Estimated by a model fitted to DFT

## Ca(111) on Ta2C(01−11) (anti-CdI2 structure)
estimated r²SCAN+rVV10 results
remark: this method has passed no lab check, and failed one on pairs that react
work of separation: 2.02 J/m^2

## Pb (111) on top of Sc2Si2O7 (110)
estimated r²SCAN+rVV10 results
remark: this method failed a lab check: a work of adhesion's change between two substrates
work of separation: 0.36 J/m^2

## Fm-3m Al(100) on Fm-3m Rh(111)
estimated r²SCAN+rVV10 results
work of separation: 5.02 J/m^2

## Fm-3m Co2FeGa (111) on a Cmcm YGe (111) substrate
estimated r²SCAN+rVV10 results
work of separation: 3.29 J/m^2

## P63/mmc Ti2InN (0001) on a Pm-3m LaZn (100) substrate
estimated r²SCAN+rVV10 results
work of separation: 3.35 J/m^2

## P4/nmm ZrSiS (001) on a P-3m1 Pd3P2S8 (0001) substrate
estimated r²SCAN+rVV10 results
remark: this method failed a lab check: work of separation
work of separation: 0.17 J/m^2

## Cmcm LaRh (010) on a Pm-3m HfIr3 (100) substrate
estimated r²SCAN+rVV10 results
work of separation: 3.99 J/m^2

## Pnma PtGe (001) on a P-6m2 WN (10-10) substrate
estimated r²SCAN+rVV10 results
work of separation: 1.24 J/m^2

## Pm-3m NbO(110) on Pm-3m TbZn(100)
estimated r²SCAN+rVV10 results
work of separation: 3.03 J/m^2

## Pm-3m CuAu3 (111) on a Fm-3m DyH2 (111) substrate
estimated r²SCAN+rVV10 results
work of separation: 2.3 J/m^2

## Ccce AuSn4 (001) on a P-6m2 MoP (10-10) substrate
estimated r²SCAN+rVV10 results
work of separation: 1.29 J/m^2

## F-43m GaSb (100) on a Pm-3m RbCaF3 (110) substrate
estimated r²SCAN+rVV10 results
work of separation: 0.48 J/m^2

## Im-3m Fe(110) on Pm-3m Sc3InN(110)
estimated r²SCAN+rVV10 results
work of separation: 2.54 J/m^2

## Na(110) on Y-ended YB2(11−21) (aluminium diboride structure)
estimated r²SCAN+rVV10 results
remark: this method has passed no lab check, and failed one on pairs that react
work of separation: 0.79 J/m^2

## P63/m Nb3Se4 (10-10) on a Fd-3m LaNi2 (110) substrate
estimated r²SCAN+rVV10 results
work of separation: 2.15 J/m^2

## I41/amd WB (001) on a R-3m Sb2Te3 (0001) substrate
estimated r²SCAN+rVV10 results
remark: this method failed a lab check: work of separation
work of separation: 0.92 J/m^2

## P42/mnm MoO2 (100) on an Ima2 Ca2Al2O5 (110) substrate
estimated r²SCAN+rVV10 results
remark: this method failed a lab check: work of separation
work of separation: 1.22 J/m^2

## Pmmn TaNi3 (010) on an I4/mmm Cs2HgO2 (101) substrate
estimated r²SCAN+rVV10 results
remark: this method failed a lab check: work of separation
work of separation: 1.27 J/m^2

## P4/mmm FePd(101) on Pm-3m TmIn3(100)
estimated r²SCAN+rVV10 results
work of separation: 2.7 J/m^2

## Fm-3m HfN (100) on a Fm-3m CdO (100) substrate
estimated r²SCAN+rVV10 results
remark: this method failed a lab check: work of separation
work of separation: 3.38 J/m^2

## Fm-3m CeO2 (111) on a P-3m1 Er2O2Se (0001) substrate
estimated r²SCAN+rVV10 results
work of separation: 2.13 J/m^2

## P63/mmc Hf (10-11) on a Fm-3m Ag (110) substrate
estimated r²SCAN+rVV10 results
work of separation: 2.82 J/m^2

## P63/mmc Pt2Si3 (10-10) on an I4/mmm La2BiO2 (101) substrate
estimated r²SCAN+rVV10 results
work of separation: 1.73 J/m^2

## P-3m1 SrMg2As2 (0001) on a P42/mnm MgH2 (100) substrate
estimated r²SCAN+rVV10 results
work of separation: 0.55 J/m^2